# Surrogate-model predictions for real and hypothetical materials (not simulated directly)

compound & space group & system & theory & result \\
\hline
Ca$_2$VB$_5$ & R$\bar{3}$m & (0001) face & an ML model of the study of adsorption in HSE06 (starting from r2SCAN+rVV10's structures) & adsorption energy of H by HSE06 -0.9 eV \\
BaMgPt2Sn & I-4m2 & (100) surface & ML-r²SCAN & adsorption energy of H2O by r2SCAN -0.7 eV \\
ScAlO$_3$ & P6$_3$cm & (11$\bar{2}$0) face & an ML model of the study of adsorption in HSE06 (starting from r2SCAN's structures) & adsorption energy of F by HSE06 1.1 eV \\
FeIr7 & Fm-3m & (111) surface & an ML model of the study of adsorption in HSE06 (starting from r2SCAN's structures) & adsorption energy of H by HSE06 -0.7 eV \\
Y$_2$SnGePtRh & Pnma & (101) face & ML-RPBE & adsorption energy of H by RPBE -0.5 eV \\
Li$_2$Pt$_3$P & R$\bar{3}$m & (0001) face & ML-RPBE & adsorption energy of CO by RPBE -1.2 eV \\
ZrTiRe & Imma & (121) face & ML-RPBE & adsorption energy of Cl by RPBE -2.6 eV \\
Ni$_8$In$_4$MoTe$_8$ & P6$_3$/mmc & (0001) face & ML-RPBE & adsorption energy of S by RPBE -0.9 eV \\
Hf$_2$FeAl$_3$ & R$\bar{3}$m & (02$\bar{2}$1) face & ML-RPBE & adsorption energy of O by RPBE -2.3 eV \\
CaDyNi4P4 & P4/mmm & (103) surface & ML-r²SCAN & adsorption energy of CO by r2SCAN -1.3 eV \\
TiPo3O8 & Immm & (010) surface & ML-RPBE & adsorption energy of OH by RPBE 1.8 eV \\
Ca6Zr4Sc6Pd9 & C2/m & (021) surface & ML-r²SCAN & adsorption energy of H by r2SCAN -1.1 eV \\
Y2Zn3 & Cmcm & (001) surface & ML-r²SCAN & adsorption energy of S by r2SCAN -3.4 eV \\
LaBi2CuO4Br2 & Cccm & (001) surface & ML-RPBE & adsorption energy of O by RPBE 2.4 eV \\
Al2B & P21/c & (11-3) surface & ML-RPBE & adsorption energy of H by RPBE -0.3 eV \\
CuAg5 & P-62m & (11-21) surface & ML-r²SCAN & adsorption energy of O by r2SCAN 1.2 eV \\